{"formula": "MnMoRu6(0001) surface", "sg": "P-6m2", "xc": "ML-r²SCAN", "surface energy per unit area [J/m2]": 2.50}
{"formula": "SrCaS2", "sg": "P4/nmm", "case": "As on S's site", "xc": "ML-r2SCAN+rVV10 with HSE06 band edges", "remark": "further charges may be stable", "(0/-) CTL above the VBM [eV]": 1.53}
{"formula": "Dy2WO6", "sg": "P21/c", "xc": "ML-r2SCAN+U", "remark": "4f levels left out", "estimated energy band gap [eV]": 3.69}
{"formula": "SeTeZn2", "sg": "R3m", "xc": "ML-r2SCAN+rVV10", "formation enthalpy [eV atom⁻¹]": -0.65}
{"formula": "P4/mmm iron platinum (001)/P63/mmc Ti2AlN (10-10) interface, lattice match 3", "xc": "ML-r2SCAN+rVV10", "remark": "this method failed a lab check", "separation work [J/m2]": 3.20}
{"formula": "SrB2O4", "sg": "Pc", "xc": "ML-r²SCAN", "ion-clamped dielectric constant (r²SCAN)": 2.75}
{"formula": "amorphous Al75Si15P10 oxide", "xc": "ML-r2SCAN+rVV10", "remark": "a learned potential made the glass", "dens. [g/cm³]": 2.91}
{"formula": "MoSe4W", "sg": "P-6m2", "case": "point defect Nb_Mo", "xc": "ML-r2SCAN+rVV10 with HSE06 band edges", "remark": "further charges may be stable", "(0/-) CTL above the VBM [eV]": 0.09}
{"formula": "BeP2Zr2(10-10) surface", "sg": "P63/mmc", "xc": "ML-r²SCAN", "workfunction [eV]": 4.07}
{"formula": "amorphous B37Si28Y25Al10 oxide", "xc": "ML-r2SCAN+rVV10", "remark": "a learned potential made the glass", "dens. [g/cm³]": 3.16}
{"formula": "film of Ba3Re on alumina", "xc": "ML-r²SCAN", "remark": "a learned potential made the glass", "work of separation with slabs frozen at the interface geometry [J/m2]": 2.32}
{"formula": "BrCs5F4", "sg": "C2/m", "xc": "ML-r2SCAN+rVV10", "estimated energy band gap [eV]": 5.07}
{"formula": "F3GdKO3P", "sg": "Pbca", "xc": "ML-r²SCAN", "me* [m0]": 48}
{"formula": "CdO4Zn3", "sg": "Pmn21", "xc": "ML-r2SCAN+rVV10", "modulus of elasticity in shear [GPa]": 32.4}
{"formula": "iridium ditelluride/InAlAs2 (001) stack", "xc": "ML-r2SCAN with HSE06 band edges", "remark": "this method failed a lab check", "φBn [eV]": 0.73}
{"formula": "gallium antimonide/In0.5625Al0.4375As0.6875Sb0.3125 interface, pseudomorphic on InSb(001)", "xc": "ML-HSE06 + spin-orbit coupling", "remark": "this method failed a lab check", "conduction band offset ΔEc (positive if lower in GaSb) [eV]": -0.08}
{"formula": "film of C2/m yttrium disilicate (110) on I-42m Cu2CdSiTe4 (001)", "xc": "ML-r2SCAN+rVV10 with HSE06 band edges", "valence band offset ΔEv (positive if lower in Cu2CdSiTe4) [eV]": -3.43}
{"formula": "amorphous Si0.65B0.23Li0.08Ge0.04O1.765", "xc": "ML-r²SCAN", "remark": "a learned potential made the glass", "static dielectric constant ε0": 4.12}
{"formula": "SeTe3Zn4", "sg": "P63mc", "xc": "ML-HSE06", "formation enthalpy [eV atom⁻¹]": -0.67}
{"formula": "La0.6Ga0.4O1.5/gallium arsenide insulator-semiconductor interface", "xc": "ML-r2SCAN with hybrid band edges", "remark": "a learned potential made the glass; this method failed a lab check", "conduction band offset ΔEc (positive if lower in GaAs) [eV]": 1.58}
{"formula": "film of I-42d copper indium diselenide (101) on Pm-3m barium stannate (100)", "xc": "ML-r2SCAN+rVV10 with HSE06 band edges", "valence band offset ΔEv (positive if lower in BaSnO3) [eV]": 2.04}
{"formula": "Li8N2Se", "sg": "I41md", "case": "point defect F_Se", "xc": "ML-r2SCAN with HSE06 band edges", "remark": "further charges may be stable", "(+/0) CTL above the VBM [eV]": 1.75}
{"formula": "amorphous Zr0.83Hf0.17OxNy (N/(N+O) = 0.41)", "xc": "ML-r2SCAN with HSE06's shift", "remark": "a learned potential made the glass; this method failed a lab check", "estimated E_Tauc [eV]": 3.15}
{"formula": "film of crystalline MoWC2 on zirconia", "xc": "ML-r²SCAN", "remark": "a learned potential made the glass; this method failed a lab check", "eWF [eV]": 4.21}
{"formula": "amorphous Zr0.47Y0.21Sc0.18Ti0.14O1.805", "xc": "ML-r²SCAN", "remark": "a learned potential made the glass", "static dielectric constant ε0": 22.7}
{"formula": "gallium telluride monolayer contacted by rhenium (10-10)", "xc": "ML-r2SCAN+rVV10 with HSE06 band edges", "remark": "this method failed a lab check", "φBn [eV]": 0.86}
{"formula": "Cr(NH3)2HP2O7·3H2O", "sg": "P-1", "xc": "ML-r2SCAN+U and HSE06", "electronic contribution to the dielectric constant": 2.48}
{"formula": "MgMoN4Zn2", "sg": "Pmn21", "xc": "ML-r²SCAN", "static εr": 12.1}
{"formula": "FLaO", "sg": "P4/nmm", "case": "point defect V_F", "xc": "ML-HSE06", "remark": "further charges may be stable", "(0/-) CTL above the VBM [eV]": 5.39}
{"formula": "Mo3Ga/β-Ga2O3 (100) stack", "xc": "ML-r²SCAN", "interfacial energy [J/m2]": 1.93}
{"formula": "Al2Nb5P", "sg": "I4/mcm", "xc": "ML-r²SCAN", "bulk modulus K [GPa]": 182}
{"formula": "AsCdInTe", "sg": "I212121", "case": "temperature: 300", "xc": "ML-r²SCAN", "lattice contribution to the thermal conductivity at 300 K (directional average, single isotope per element, r2SCAN + BTE) [W/m·K]": 5.0}